Compound	Symmetry	Theory	Hole effective mass [m0]
YCuO$_3$	Pnma	ML-r2SCAN	2.73
FrAuH$_3$	I4/mmm	ML-r2SCAN	0.76
Ra$_2$OIF	C2/m	ML-r2SCAN+rVV10	6.9
Li$_3$AtH$_2$	R3m	ML-r2SCAN	1.03